Machine-learning estimates, not calculations

compound & case & functional & migration barrier [eV] \\
\hline
zircon-type ZrSiO4 & interstitial platinum diffusion, q = +2 & ML-DFT (r2SCAN) & 1.06 \\
zincblende aluminum arsenide & interstitial ruthenium diffusion, q = +2 & ML-predicted hybrid DFT (HSE06) & 1.57 \\